ML-LDA predicts that a (1 1 4)-oriented surface of HgNbPb3Bi (space group I4/mmm, no. 139) has a surface energy of 0.6 J/m2.
ML-r2SCAN+U gives V_Mn[0] in Y2MnAlO5 (space group Ima2, no. 46) (Mn-rich) a formation energy of 0.7 eV.
ML-r2SCAN+rVV10 gives 1L ZrSe3/Al(100) a unrelaxed work of separation of 1.0 J/m².
ML-r2SCAN+rVV10 with HSE06 band edges predicts that rhombohedral MoS2(0001) covered by Si(110), coincidence cell 2 has a valence offset (film less substrate) of 0.1 eV.
ML-r2SCAN with HSE06's shift gives amorphous Si69Sr18Na13 oxide (remark: a learned potential made the glass; this method failed a lab check) a predicted Tauc gap of 6.2 eV.
ML-r²SCAN predicts that BiAlRhTe6 (space group P-31c, no. 163) (remark: without LO-TO splitting) has a highest zone-center phonon frequency of 269 cm-1.
ML-HSE06 predicts that LaSiBO5 (space group P3_121, no. 152) has a predicted band gap of 7.1 eV.
ML-r2SCAN+rVV10 gives Na2Y15Sc2Hg12 (space group Pn-3m, no. 224) a shear modulus of 32 GPa.
ML-r2SCAN+rVV10 with HSE06 band edges gives BaSnO3(110) covered by SnSe(100) [Pnma], coincidence cell 2 a valence offset (film less substrate) of 2.7 eV.
ML-r²SCAN predicts that the (130) surface of Sc8NpGe2S8 (space group Cmcm) has a work function of 3.4 eV.
ML-r2SCAN+rVV10 gives amorphous S46Se54 (remark: a learned potential made the glass) a density of 3.2 g/cm³.
ML-r²SCAN gives Ba2AuGa4Al3 (space group P-4m2, no. 115) a predicted band gap of 0.0 eV.
ML-r²SCAN gives La24Ag7Ir (space group P4/mmm, no. 123) a formation energy of -0.1 eV/atom.
ML-r²SCAN gives amorphous Al71Mg29 oxide (remark: a learned potential made the glass) a formation energy of -3.0 eV/atom.
ML-r2SCAN+U+rVV10 predicts that a (2 0 -1)-oriented surface of Mg2NiBr6 (space group C2/m, no. 12) has a surface energy of 0.1 J/m2.
ML-HSE06 gives the (0001) surface of Ca4CdTe5 (space group R-3m) (from the bulk band edges) an ionization energy of 5.4 eV.
ML-r2SCAN+rVV10 with HSE06 band edges predicts that BeTe(110) covered by InAs(110) has a valence offset (film less substrate) of 0.2 eV.
ML-r2SCAN+U gives HfVCr2Cl6F8 (space group P-1, no. 2) a predicted band gap of 1.2 eV.
ML-r²SCAN gives BaCuCrS3 (space group P-1, no. 2) (remark: without LO-TO splitting) a highest zone-center phonon frequency of 346 cm-1.
ML-r2SCAN+rVV10 gives amorphous Al52Zn26Si22 oxide (remark: a learned potential made the glass) a Young's modulus of 110 GPa.
ML-r²SCAN predicts that paired K-on-S and S-on-K antisites in KFeZrS3 (space group Cmcm, no. 63) (charge: 0) has an energy to exchange two nearby atoms of 5.0 eV.
ML-HSE06 gives RbC4O4N3H2 (space group P2_1/c, no. 14) a predicted band gap of 4.2 eV.
ML-r2SCAN+rVV10 gives CuAu(101) on an Al(111) substrate (remark: this method failed a lab check) a work of separation of 2.7 J/m².
ML-r2SCAN+rVV10 predicts that AlNi12IrPd7 (space group I4/mmm) has a predicted band gap of 0.0 eV.
ML-r2SCAN+U gives a (0 0 1)-oriented surface of MnSi2B2S4O4 (space group Cm, no. 8) (from the bulk band edges) an ionization energy of 6.7 eV.
ML-r2SCAN+rVV10 predicts that a dilute Co solute in Bi (space group R-3m) has a heat of solution from its element of 2.3 eV.
ML-r²SCAN gives a (0 1 0)-oriented surface of calcium gallate (CaGa2O4) (space group P2_1/m, no. 11) an ionization energy of 5.6 eV.
ML-r2SCAN+rVV10 predicts that CsBiSeS (space group R3m, no. 160) has a mean electron effective mass of 0.26 m_e.
ML-HSE06 + SOC predicts that InP/GaAs0.875Sb0.125 on GaAs(001) (remark: this method failed a lab check) has an electron barrier from the first layer into the second of 0.1 eV.
ML-r²SCAN predicts that Y2In on Ga2AsP(001) has an interface energy of -1.8 J/m².
ML-r²SCAN predicts that the (102) surface of Pr3NiSi2 (space group Pnma) has a surface energy of 1.0 J/m2.
ML-r²SCAN gives Sb3OSe3 (space group P63/m) a phonon-limited resistivity at 300 K of 83 μΩ cm.